# Learned estimates of DFT results for known or invented materials (not simulated directly)

formula & space group & method & no(589 nm) \\
\hline
CaZr(GaO3)2 & R-3 & ML-r²SCAN shifted to the HSE06 gap & 1.9 \\
Cu6PTe5Br & R3c, #161 & ML-r²SCAN shifted to the HSE06 gap & 3.8 \\
K21Na3Hg4Se16 & P321 & ML-r²SCAN+rVV10 shifted to the HSE06 gap & 2.2 \\
GaCuCl4 & P-42c, #112 & ML-r²SCAN shifted to the HSE06 gap & 1.8 \\
barium fluorozirconate (BaZrF6) & R-3m, #166 & ML-r²SCAN shifted to the HSE06 gap & 1.5 \\
Ba4V2SiMoO12 & I4/mmm, #139 & ML-r²SCAN+U shifted to the HSE06 gap & 2.5 \\
ZnMg2I6 & P-31m, #162 & ML-r²SCAN+rVV10 shifted to the HSE06 gap & 2.2 \\
EuHPo & P-6m2 & ML-r²SCAN shifted to the HSE06 gap & 3.3 \\